{"formula": "ordered Zn₀.₇₅Mg₀.₂₅", "sg": "P6₃/mmc, no. 194", "xc": "ML-r²SCAN", "mean linear thermal expansion at 300 K [ppm/K]": 23.9}
{"formula": "C₁₆H₉CrMnO₇", "sg": "P1̄, no. 2", "xc": "ML-r2SCAN, quasi-harmonic to first order", "mean linear thermal expansion at 300 K by r2SCAN [10⁻⁶/K]": 18.6}